To the reader: each result here is what a machine-learned model estimates the named functional would give, not a calculation or measurement. Some random noise has been added.

The estimated r2SCAN prediction for the dopant segregation energy (positive if the dopant prefers the semiconductor interior to every interface site) of C on the Si sublattice at the junction of Na (bcc) and Si(001) (remark: an idealized interface) is about 0.0 eV.
Our estimated r2SCAN estimate of the relaxed film-substrate work of separation for the Os(0001)/RuSi(110) (caesium chloride structure) stack with 11.9 atoms of C per square nanometre between the layers (remark: not checked against measurements) is about 2.88 J/m².
Turning to the Ag(001)/fluorite-type BaF2(111) boundary decorated with an amount of F equivalent to 3/4 ML (remark: not checked against measurements), the estimated r2SCAN work of separation (relaxed separated slabs minus the joined interface, per unit area, with the impurity on its preferred side) amounts to 0.43 J/m2.
The estimated r2SCAN result for the relaxed film-substrate work of separation of In(101) in contact with VC(001) (rock salt structure) across an interface containing 9.9 atoms/nm² of Ti (remark: not checked against measurements) is 2.3 J/m2.
If estimated r2SCAN is used for Zn on Si(001) with the Pd_i defect at the interface (remark: an idealized interface), the resulting dopant segregation energy is -1.8 eV.
Estimated HSE06 predicts the pair binding energy (neutral charge states, negative if unbound) for the S_Ge substitutional defect with F occupying one Si site as its nearest neighbour in SiGe to be 2.03 eV.
In the estimated r2SCAN description of a film of Ag(111) on TiO2(110) (rutile structure) with Cl impurities at 3.5e14 cm⁻² at the interface (remark: not checked against measurements), the relaxed work of adhesion is about 0.6 J/m2.
For the pair dissociation energy (energy needed to split the neutral pair into isolated neutral defects) for S at a site normally held by O as a nearest neighbour of substitutional Sb on the O site in ZrO2 (P21/c), the estimated HSE06 value is 0.22 eV.
Estimated r2SCAN puts the interface segregation energy (referenced to the dopant inside the semiconductor, negative if the best interface site attracts it) for a single Ru interstitial at the interface between amorphous Ho2Si2O7 and Si(001) (remark: an idealized interface; a learned potential made the glass) at -0.24 eV.
What does estimated r2SCAN give for the interfacial dopant segregation energy of one Ru atom in an interstitial position at the SiGe(001) face beneath a layer of Ti5Si3 (remark: an idealized interface)? -3.5 eV.
For AgMg(110) deposited over 6.6e14 P atoms per square centimetre on fluorite-type CoSi2(111) (remark: this method has passed no lab check, and failed one on pairs that react), estimated r2SCAN+rVV10 gives the interfacial work of separation (both surfaces relaxed, impurity retained by the one that binds it more strongly) as 1.62 J/m2.
Q: What is the estimated r2SCAN interfacial work of separation (both surfaces relaxed, impurity retained by the one that binds it more strongly) for an interface holding Mn at an areal density of 12.2 nm^-2 between Mg(0001) and TiN(001) (rock salt structure) (remark: not checked against measurements)? A: about 2.59 J/m2.
Result for an interface holding Cl at an areal density of 4.5 nm^-2 between Au(111) and zircon-type YVO4(100) (remark: not checked against measurements), estimated r2SCAN level, relaxed separation work: about 0.14 J/m2.
